Calculated results with some random noise added

Task: estimate the approximate HSE06 hybrid DFT result for the La-La pair (La(Zr)–La(Zr)) in HZO [Pc] (an ordered alloy).
Answer: binding energy (positive if they attract) (La_Zr(-1) + La_Zr(-1) → La_Zr–La_Zr(-2)) 0.28 eV

Q: What does approximate HSE06 hybrid DFT give for the H-Cl pair (H(i)–Cl(O)) in α-alumina [R-3c]?
A: The transition level above valence band (+2/0) is 4.94 eV.

Q: What does approximate HSE06 hybrid DFT give for Cu migration by the interstitial mechanism in BN [F-43m] (zinc-blende, charge +1)?
A: The migration barrier (in all three dimensions) is 0.55 eV.

Q: What does approximate HSE06 hybrid DFT give for the O-Sc pair (O(i)–Sc(Si)) in 4H-silicon carbide?
A: The binding energy (positive if they attract) (between neutral defects) is 1.07 eV.

Q: What does approximate HSE06 hybrid DFT give for the H-Al pair (H(i)–Al(Ge)) in rutile germanium dioxide?
A: The binding energy (positive if they attract) (between neutral defects) is 4.19 eV.

Task: estimate the approximate HSE06 hybrid DFT result for the Na-Cl pair (Na(Cu)–Cl(O)) in cuprous oxide [Pn-3m].
Answer: binding energy (positive if they attract) (Cl_O(+1) + Na_Cu(0) → Cl_O–Na_Cu(+1)) -0.15 eV

Q: What does approximate HSE06 hybrid DFT give for the Hf-Ga pair (Hf(Al)–Ga(Al)) in w-aluminum nitride?
A: The binding energy (positive if they attract) (Ga_Al(0) + Hf_Al(+1) → Ga_Al–Hf_Al(+1)) is 0.08 eV.

Q: What does approximate HSE06 hybrid DFT give for Al on Ge's site next to Ga on Ge's site in diamond-cubic Ge [Fd-3m] (remark: Al_Ge–Ga_Ge(-1) may not be converged)?
A: The transition level above valence band (-1/-2) is 0.39 eV.

Task: estimate the approximate HSE06 hybrid DFT result for F on O's site next to Si on Hf's site in HfSiO4 [I41/amd].
Answer: transition level above valence band (+1/0) 5.13 eV

Q: What does approximate HSE06 hybrid DFT give for the Li-B pair (Li(i)–B(Ga)) in zinc-blende gallium arsenide [F-43m]?
A: The binding energy (positive if they attract) (Fermi level at the valence band's top) is -0.13 eV.

Task: estimate the approximate HSE06 hybrid DFT result for Ge on Zr's site next to N on O's site in monoclinic ZrO2 [P21/c] (remark: the host may rearrange around Ge_Zr–N_O(+7); Ge_Zr–N_O(+7) may not be converged; Ge_Zr–N_O(+5) has rearranged away from the named sites).
Answer: transition level above valence band (+7/+5) 0.3 eV

Task: estimate the approximate r2SCAN meta-GGA result for migration of the B interstitial in cobalt [P63/mmc] (hcp).
Answer: migration barrier (within the (0 0 1) plane) 0.68 eV

Q: What does approximate HSE06 hybrid DFT give for Fe on Ga's site next to Zn on Ga's site in β-Ga2O3 [C2/m]?
A: The binding energy (positive if they attract) (Fe_Ga(0) + Zn_Ga(-1) → Fe_Ga–Zn_Ga(-1)) is -0.26 eV.

Task: estimate the approximate HSE06 hybrid DFT result for the vacancy-Li pair (V(O)–Li(Mg)) in rock-salt magnesium oxide.
Answer: binding energy (positive if they attract) (between neutral defects) 4.12 eV

Task: estimate the approximate HSE06 hybrid DFT result for the Sc-N pair (Sc(Hf)–N(O)) in ferroelectric orthorhombic hafnium oxide.
Answer: binding energy (positive if they attract) (N_O(+3) + Sc_Hf(-1) → N_O–Sc_Hf(+2)) 0.96 eV

Q: What does approximate HSE06 hybrid DFT give for the Hf-C pair (Hf(Si)–C(N)) in beta-silicon nitride [P63/m]?
A: The binding energy (positive if they attract) (between neutral defects) is -0.29 eV.